Surrogate-model predictions

## Pd3S(001) on SmSF(001)
ML-predicted r2SCAN+rVV10 results
remark: this method failed a lab check: work of separation
work of separation per unit area: 1.21 J m⁻²

## CaCN2(01-12) on cubic C(100)
ML-predicted r2SCAN+rVV10 results
work of separation per unit area: 1.24 J m⁻²

## Hf5Ge3(0001) on AlTi4N3(0001)
ML-predicted r2SCAN+rVV10 results
work of separation per unit area: 4.16 J m⁻²

## TiAl3(101) on Cu3Au(111)
ML-predicted r2SCAN+rVV10 results
work of separation per unit area: 3.26 J m⁻²

## I41/amd Sn(101) on P63/mmc Ta4AlC3(0001)
ML-predicted r2SCAN+rVV10 results
work of separation per unit area: 3.07 J m⁻²

## ThP(100) on BaSnO3(100)
ML-predicted r2SCAN+rVV10 results
remark: this method failed a lab check: work of separation
work of separation per unit area: 2.44 J m⁻²

## Cs2ZrCl6(110) on cubic CdS(110)
ML-predicted r2SCAN+rVV10 results
work of separation per unit area: 0.18 J m⁻²

## Rh(111) on TiO2(112) (I41/amd)
ML-predicted r2SCAN+rVV10 results
remark: this method failed a lab check: work of separation
work of separation per unit area: 1.05 J m⁻²

## InVO4(001) on LaOCl(001)
ML-predicted r2SCAN+rVV10 results
work of separation per unit area: 0.78 J m⁻²

## Mo(110) on BaO-ended BaZrO3(001) (cubic perovskite structure)
ML-predicted r2SCAN+rVV10 results
remark: this method failed a lab check: a work of adhesion's change between two substrates
interface separation energy: 0.86 J m⁻²

## Ni3Si(111) on NbP(001)
ML-predicted r2SCAN+rVV10 results
work of separation per unit area: 4.42 J m⁻²

## La(111) on Mg-ended MgB2(0001) (aluminium diboride structure)
ML-predicted r2SCAN+rVV10 results
remark: this method has passed no lab check, and failed one on pairs that react
interface separation energy: 1.8 J m⁻²